Surrogate-model predictions for real and hypothetical materials

When Ti(0001) on an YOF(0001) (rhombohedral oxyfluoride structure) substrate is calculated with ML-r2SCAN+rVV10 (remark: this method failed a lab check), the work of interfacial separation per unit area is 0.93 J/m2.

When Pmc21 ScAlN2(100) [wurtzite (11-20)] on R3m InGaZnO4(11-20) is calculated with ML-r2SCAN+rVV10 with HSE06 band edges, the VBM of the film relative to the substrate is 1.53 eV.

We ran ML-r2SCAN with HSE06's shift on amorphous Si0.54Nb0.31B0.15O1.49N0.4 (remark: a learned potential made the glass; this method failed a lab check) and found that its estimated optical band gap Eg from the Tauc plot is 3.75 eV.

We ran ML-r2SCAN+U on Ca3Mn4AsPb2O14 in P1 (remark: without LO-TO splitting) and found that its maximum zone-center phonon frequency (no LO-TO splitting) is 694 1/cm.

We ran ML-r²SCAN on a Ca6Ta4Ga3Sn3(10-11) slab in P6_3/mcm and found that its E_vac − EF is 3.13 eV.

When an isolated Mo solute atom in β-titanium is calculated with ML-r²SCAN, the enthalpy of solution from the pure element is 0.28 eV.

We ran ML-r²SCAN on Zn2MgAg2 in I4/mmm and found that its shear modulus is 25.7 GPa.

We ran ML-r2SCAN+rVV10 on Be3Sb2P4 in P1 and found that its estimated bandgap is 0.17 eV.

We ran ML-HSE06 + SOC on Hg0.5Mg0.5Te/CdTe on Zn0.375Cd0.625Se(001) (remark: this method failed a lab check) and found that its CBM of the second layer relative to the first layer is 0.11 eV.

We ran ML-r2SCAN+rVV10 on a K2InSb(100) slab in Fm-3m and found that its ionization potential (IP) is 2.60 eV.

We ran ML-r²SCAN on a LiHoO2(10-17) slab in R-3m and found that its specific surface energy is 0.81 J/m2.

We ran ML-r²SCAN on Y2Ni3PdSb4 in P-4m2 and found that its ωp is 3.73 eV.

When Ba4Ca4Sb4TeSe in P-1 is calculated with ML-r2SCAN and r2SCAN+rVV10, the static dielectric constant κ is 15.9.

When amorphous Sn73Ge12Ga9Se6 is calculated with ML-r2SCAN+rVV10 (remark: a learned potential made the glass), the formation energy E_f is 0.12 eV atom⁻¹.

When a neutral vacancy on the Pt sublattice in CoPtRh4S8 in F-43m (platinum chemical potential at its upper limit) is calculated with ML-r²SCAN, the defect formation energy is 0.89 eV.

When FeB4 on H-terminated diamond(001) is calculated with ML-r2SCAN with HSE06 band edges (remark: this method failed a lab check), the electron injection barrier is 4.91 eV.

When amorphous Si0.76Al0.14Sc0.1O1.02N0.57 is calculated with ML-r²SCAN (remark: a learned potential made the glass), the energy of formation is -2.26 eV atom⁻¹.

We ran ML-r2SCAN+rVV10 on Fe(110) on HfSi(210) (FeB structure) (remark: this method failed a lab check) and found that its work of interfacial separation per unit area is 3.73 J/m2.

When Rb3Sr4La4Fe2Se14 in Cm is calculated with ML-r2SCAN and r2SCAN+rVV10, the static dielectric constant κ is 12.3.

We ran ML-r2SCAN with HSE06 band edges on Mo substituting for vanadium in cadmium metavanadate in C2/m (remark: further charges may be stable) and found that its trap level Et − Ev (1+/0) is 2.86 eV.

When KTa3O8 in Ia-3 is calculated with ML-HSE, the high-frequency dielectric constant ε∞ is 4.31.

We ran ML-r2SCAN with HSE06 band edges on AlN(10-10) covered by ZrCu5 (remark: this method failed a lab check) and found that its electron injection barrier is 2.50 eV.

When amorphous MgO-SrO (30 mol% SrO, balance MgO) is calculated with ML-r2SCAN+rVV10 (remark: a learned potential made the glass), the formation energy E_f is -2.87 eV atom⁻¹.

When Au(001) on a LaInO3(100) (orthorhombic perovskite structure) substrate is calculated with ML-r2SCAN+rVV10 (remark: this method failed a lab check), the work of interfacial separation per unit area is 1.07 J/m2.

We ran ML-HSE06 + SOC on In0.5625Ga0.4375P/Al0.625Ga0.375As on In0.25Al0.75As(001) (remark: this method failed a lab check) and found that its VBM of the first layer relative to the second layer is -0.13 eV.

When AlSb(110) covered by ZrNi2Si2 is calculated with ML-r2SCAN with HSE06 band edges (remark: this method failed a lab check), the electron injection barrier is 0.93 eV.

We ran an ML model of the study of adsorption in HSE06+D4 (starting from r2SCAN's structures) on a NbNiRuRh(012) slab in Pmmm and found that its adsorption energy ΔE_N calculated with HSE06+D4 is -1.37 eV.

We ran ML-r²SCAN on YZn2AlSi in Imm2 and found that its compression modulus is 91 GPa.

When Cr substituting for Zr in zirconium diselenide in P-3m1 (optimal growth conditions for forming the defect) is calculated with ML-r2SCAN+rVV10 with HSE06 band edges (remark: further charges may be stable), the formation energy with the Fermi level at midgap is 0.41 eV.

We ran ML-r²SCAN on an Ag2Zn3Al(001) slab in C2/c and found that its E_vac − EF is 4.34 eV.

We ran ML-r2SCAN+rVV10 with HSE06 band edges on Ba(110) on a LiYF4(112) (scheelite structure) substrate and found that its electron injection barrier is 1.99 eV.

When Sr3RuO5 in P4/nbm is calculated with ML-r²SCAN (remark: without LO-TO splitting), the maximum zone-center phonon frequency (no LO-TO splitting) is 695 1/cm.